crystal  symmetry  theory  result
rhombohedral IrTe6I3  R-3c  ML-rev-vdW-DF2  ΔE_f -0.14 eV/atom
orthorhombic Y4AsPSe2  Cmmm  ML-r²SCAN  estimated VBM–CBM gap 0.00 eV